Properties predicted by machine learning for real and hypothetical materials.

Formula, Space group, Functional, Predicted band gap [eV]
ZnMn3Cr8S16, "R3m, no. 160", ML-DFT-HSE06, 1.96
CoAl5Te3O18, "P321, no. 150", ML-G0W0 with spin-orbit coupling, 3.86